# Approximate values from a learned model

Within ML-r2SCAN, Y2Ti5In2Au (space group C2, no. 5) is found to have a bulk modulus of 88 GPa.